formula	symmetry	system	theory	result
Al3ZnO7	Cmcm	(010) surface	an ML model of the study of adsorption in HSE06 (starting from r2SCAN's structures)	HSE06 ΔE_ads(H) -2.41 eV
As₂O₇Sn₂	C2, No. 5	(131̄) surface	ML-RPBE	E_ad of H using RPBE 0.22 eV
Cu₆Mo	C2/m, No. 12	(010) surface	ML-RPBE	energy of adsorption of OH (GGA-RPBE) -0.43 eV
Ag₄Ba₂BiMo₃O₁₂	P1, No. 1	(001) surface	ML-DFT-r2SCAN	adsorption energy E_ads of F at the r2SCAN level -1.16 eV
SeTe₇V₃W	R3m, No. 160	(101̄1) surface	ML-DFT-r2SCAN	DFT-r2SCAN CO adsorption energy -1.14 eV
HfNi₅Sb	P4/mmm, No. 123	(104) surface	ML-RPBE	E_ad of H using RPBE -0.74 eV
BIrMoOs	P3̄m1, No. 164	(0001) surface	an ML model of the study of adsorption in HSE06+D4 (starting from r2SCAN+rVV10's structures)	E_ads of HCOO (HSE06+D4) -1.28 eV
Ag₃Au₅Ni₄	Cm, No. 8	(001) surface	an ML model of the study of adsorption in HSE06+D4 (starting from r2SCAN+rVV10's structures)	S* adsorption energy ΔE_ads (hybrid DFT, HSE06+D4) -0.34 eV